Machine-learning estimates, not calculations

Si2N2O (Cmc21), +2 state of the interstitial Ru atom, orthorhombic; ML-estimated r2SCAN; hopping barrier for long-range diffusion 0.78 eV
diamond, Bi substituting for C paired with Zr replacing a C atom; surrogate HSE06; binding energy with pair and constituents neutral 0.75 eV
zinc-blende BN, complex of Be occupying one B site and Na occupying one B site at nearest-neighbour separation; ML-estimated HSE06; fixed-charge binding energy (q = +1) 1.36 eV
4H-SiC, Sn_Si-V_C pair; ML-predicted HSE06; binding energy (positive if they attract) (Sn_Si(0) + v_C(-1) → Sn_Si–v_C(-1)) 1.79 eV
β-Ga2O3, single Mn atom replacing Ga in the first coordination shell of the Cl-on-O substitution; surrogate HSE06; charge-conserving binding energy for Cl_O(+1) + Mn_Ga(0) → Cl_O–Mn_Ga(+1) 0.13 eV
HfSiO4 (I41/amd), C_O-F_O pair; ML-predicted HSE06; neutral complex dissociation energy 3.72 eV
LaAlO3 (R-3c), interstitial Ge atom in the +2 charge state, rhombohedral; ML-estimated HSE06; long-range migration barrier 1.61 eV
crystalline InGaZnO4, with Ga and Zn ordered in rows, complex of Be substituting for Zn and a vacant Zn site; estimated HSE06 (remark: shallow levels aren't counted); thermodynamic charge transition level (+1/-1) from the valence band 1.22 eV
zinc-blende GaAs, interstitial Cr atom in the first coordination shell of the Te_As substitutional defect; ML-predicted HSE06; pair binding energy (Te_As(+1) + Cr_i(+1) → Te_As–Cr_i(+2)) -0.27 eV
α-Al2O3 (R-3c), N occupying one O site in the first coordination shell of the Nb_Al substitutional defect; ML-HSE06; charge-neutral pair binding energy 3.31 eV
2H-MoS2, Zr on Mo's site next to interstitial O; estimated HSE06; binding energy at E_F = the conduction band's bottom 0.11 eV
c-Si, one F atom in an interstitial position next to an interstitial Na atom; ML-estimated HSE06; neutral-state association energy 1.5 eV
A-La2O3, C replacing an O atom next to the La vacancy; surrogate HSE06; neutral-state association energy 7.46 eV
wurtzite AlN, chlorine interstitial beside substitutional zirconium on the aluminum sublattice; surrogate HSE06 (remark: shallow levels aren't counted); transition level above valence band (-1/-2) 5.49 eV
monoclinic ZrO2, Co atom at an interstitial site beside a vacancy on the Zr site; ML-estimated HSE06; association energy for v_Zr(-4) + Co_i(+2) → v_Zr–Co_i(-2) 3.76 eV
zircon, ZrSiO4, first-neighbour pair formed by Y substituting for Zr and Na at a site normally held by Si; ML-estimated HSE06 (remark: shallow levels aren't counted); (-3/-4) level measured from the valence band maximum 2.94 eV
beta-Si3N4, B on the Si site complexed with an interstitial vanadium atom; estimated HSE06 (remark: shallow levels aren't counted); (+2/+1) charge transition level above the VBM 0.11 eV
monoclinic HfO2 (P21/c), I_O substitution next to tungsten on the hafnium site; surrogate HSE06 (remark: shallow levels aren't counted); ε(-3/-4) referenced to the valence band edge 5.55 eV
zinc-blende ZnSe, +1 state of Ti in interstitial configuration; surrogate r2SCAN; diffusion barrier 1.3 eV
zinc-blende InP (F-43m), nearest-neighbour pair of the Ta_In substitutional defect and N on the P sublattice; surrogate HSE06; binding energy for N_P(0) + Ta_In(+2) → N_P–Ta_In(+2) -0.11 eV
cubic Sc2O3 (Ia-3), fluorine at an oxygen site beside carbon substituting for scandium; ML-estimated HSE06; binding energy (Fermi level at mid-gap) 0.65 eV
alpha-quartz GeO2 (P3121), Mg on Ge's site next to interstitial Mn; ML-HSE06 (remark: shallow levels aren't counted); ε(+1/0) above the valence band maximum 2.38 eV
zinc-blende ZnTe, aluminum on the zinc site paired with a fluorine atom at an interstitial site; ML-predicted HSE06; energy gain upon Al_Zn(+1) + F_i(-1) → Al_Zn–F_i(0) 0.58 eV
Y2O3 (Ia-3), interstitial As diffusion, bixbyite, charge +5; surrogate r2SCAN; migration barrier 2.06 eV
cuprite (Cu2O), Na replacing a Cu atom beside Lu substituting for Cu; estimated HSE06; fixed-charge binding energy for Lu_Cu(+2) + Na_Cu(0) → Lu_Cu–Na_Cu(+2) 0.26 eV
rutile TiO2, tellurium atom occupying an oxygen site beside chlorine at an oxygen site; surrogate HSE06 (remark: shallow levels aren't counted); +5/+3 level, VBM-referenced 0.99 eV
CdTe, interstitial F [-1], zinc-blende; ML-r2SCAN; activation energy for migration 0.87 eV
litharge-type SnO, W interstitial in charge state +6; ML-estimated r2SCAN; migration enthalpy 1.63 eV
AlAs (F-43m), La substituting Al and migrating via a Al vacancy, q = -3, zinc-blende; ML-predicted r2SCAN; migration enthalpy 2.32 eV
2H-WSe2 (P63/mmc), nearest-neighbor pair of a N interstitial and Lu at a W site; ML-predicted HSE06; binding energy (positive if they attract) (Fermi level at mid-gap) 1.49 eV
rutile SnO2, barium substituting for tin next to substitutional tantalum on the tin sublattice; estimated HSE06 (remark: shallow levels aren't counted); transition level above valence band (+2/+1) 0.12 eV
wurtzite GaN, N-site Se with an adjacent N vacancy in the +2 charge state; ML-r2SCAN; activation energy for migration 4.29 eV